Surrogate-model predictions for known or invented materials (not calculations)

Mg$_2$SiSe$_4$ (Pnma), Al incorporated on the Si sublattice ($\mathrm{Al_{Si}}$)
functional: ML-r2SCAN with HSE06 band edges
remark: further charges may be stable
transition level ε(0/-) measured from the VBM: 0.4 eV

KInS2 (R-3m), K vacancy
functional: ML-r2SCAN with HSE06 band edges
remark: further charges may be stable
transition level ε(0/-) measured from the VBM: 0.5 eV

Li$_2$AcBS$_4$ (I$\bar{4}$2m), Sr incorporated on the Ac sublattice ($\mathrm{Sr_{Ac}}$)
functional: ML-r2SCAN with HSE06 band edges
remark: further charges may be stable
transition level ε(0/-) measured from the VBM: 0.3 eV

cadmium chromium sulfide CdCr$_3$S$_4$ (Pmn2$_1$), Ge incorporated on the Cd sublattice ($\mathrm{Ge_{Cd}}$)
functional: ML-DD-RSH-CAM
remark: further charges may be stable
transition level ε(0/-) measured from the VBM: 2.0 eV